Estimated by a model fitted to DFT

When NiSi2 (111) on Sb2Te3 (0001) is calculated with ML-estimated r²SCAN+rVV10 (remark: this method failed a lab check: work of separation), the W_sep is 0.45 J/m².

When Er (0001) on ZrW2 (111) is calculated with ML-estimated r²SCAN+rVV10, the W_sep is 4 J/m².

We ran ML-estimated r²SCAN+rVV10 on Mo3Ga (100) on TaSi2 (10-10) and found that its W_sep is 5.08 J/m².

When tetragonal ZrO2 (100) on YN (100) is calculated with ML-estimated r²SCAN+rVV10, the W_sep is 2.09 J/m².

When Cu (111) on Y5Ge3 (0001) is calculated with ML-estimated r²SCAN+rVV10, the W_sep is 2.34 J/m².

We ran ML-estimated r²SCAN+rVV10 on LiGa (110) on ZrRh3 (110) and found that its W_sep is 3.4 J/m².

We ran ML-estimated r²SCAN+rVV10 on Ta2O5 (100) on Na3P (0001) and found that its W_sep is 0.84 J/m².

We ran ML-estimated r²SCAN+rVV10 on PdGa (110) on SrN6 (011) (remark: this method failed a lab check: work of separation) and found that its W_sep is 0.45 J/m².